In<sub>0.375</sub>Ga<sub>0.625</sub>As<sub>0.4375</sub>P<sub>0.5625</sub>–In<sub>0.5</sub>Ga<sub>0.5</sub>As<sub>0.1875</sub>P<sub>0.8125</sub> heterointerface, pseudomorphic on GaAs(001) / ML-HSE06 + spin-orbit coupling (remark: this method failed a lab check) / conduction band offset E<sub>c</sub>(In<sub>0.5</sub>Ga<sub>0.5</sub>As<sub>0.1875</sub>P<sub>0.8125</sub>) − E<sub>c</sub>(In<sub>0.375</sub>Ga<sub>0.625</sub>As<sub>0.4375</sub>P<sub>0.5625</sub>) 0.1 eV
MgTe–Al<sub>0.25</sub>In<sub>0.75</sub>Sb heterointerface, pseudomorphic on CdTe(001) / ML-HSE06 + spin-orbit coupling (remark: this method failed a lab check) / conduction band offset E<sub>c</sub>(In<sub>0.75</sub>Al<sub>0.25</sub>Sb) − E<sub>c</sub>(MgTe) -1.1 eV
Hg0.3125Cd0.6875Te/In0.6875Al0.25Ga0.0625As0.9375Sb0.0625 on GaAs(001) / ML-HSE06 + spin-orbit coupling (remark: this method failed a lab check) / conduction band offset E<sub>c</sub>(In<sub>0.6875</sub>Al<sub>0.25</sub>Ga<sub>0.0625</sub>As<sub>0.9375</sub>Sb<sub>0.0625</sub>) − E<sub>c</sub>(Hg<sub>0.3125</sub>Cd<sub>0.6875</sub>Te) 0.2 eV
InP/AlAs on InP(001) / ML-HSE06 + spin-orbit coupling (remark: this method failed a lab check) / conduction band offset E<sub>c</sub>(AlAs) − E<sub>c</sub>(InP) 0.3 eV
GaP<sub>0.9375</sub>As<sub>0.0625</sub>–Ga<sub>0.6875</sub>Al<sub>0.3125</sub>Sb heterointerface, pseudomorphic on GaP(001) / ML-HSE06 + spin-orbit coupling (remark: this method failed a lab check) / conduction band offset E<sub>c</sub>(Al<sub>0.3125</sub>Ga<sub>0.6875</sub>Sb) − E<sub>c</sub>(GaAs<sub>0.0625</sub>P<sub>0.9375</sub>) -0.5 eV
In<sub>0.5625</sub>Ga<sub>0.4375</sub>As<sub>0.5</sub>P<sub>0.5</sub>–In<sub>0.6875</sub>Ga<sub>0.3125</sub>As<sub>0.5625</sub>Sb<sub>0.4375</sub> heterointerface, pseudomorphic on Al<sub>0.625</sub>Ga<sub>0.375</sub>Sb(001) / ML-HSE06 + spin-orbit coupling (remark: this method failed a lab check) / conduction band offset E<sub>c</sub>(In<sub>0.6875</sub>Ga<sub>0.3125</sub>As<sub>0.5625</sub>Sb<sub>0.4375</sub>) − E<sub>c</sub>(In<sub>0.5625</sub>Ga<sub>0.4375</sub>As<sub>0.5</sub>P<sub>0.5</sub>) 0.0 eV
In0.75Al0.25P0.75Sb0.25/Al0.4375Ga0.5625P0.1875Sb0.8125 on In0.5Al0.5As(001) / ML-HSE06 + spin-orbit coupling (remark: this method failed a lab check) / conduction band offset E<sub>c</sub>(Al<sub>0.4375</sub>Ga<sub>0.5625</sub>P<sub>0.1875</sub>Sb<sub>0.8125</sub>) − E<sub>c</sub>(In<sub>0.75</sub>Al<sub>0.25</sub>P<sub>0.75</sub>Sb<sub>0.25</sub>) 0.4 eV
GaSb<sub>0.625</sub>P<sub>0.375</sub>–In<sub>0.125</sub>Ga<sub>0.875</sub>As<sub>0.6875</sub>Sb<sub>0.3125</sub> heterointerface, pseudomorphic on GaAs(001) / ML-HSE06 + spin-orbit coupling (remark: this method failed a lab check) / conduction band offset E<sub>c</sub>(In<sub>0.125</sub>Ga<sub>0.875</sub>As<sub>0.6875</sub>Sb<sub>0.3125</sub>) − E<sub>c</sub>(GaP<sub>0.375</sub>Sb<sub>0.625</sub>) -0.3 eV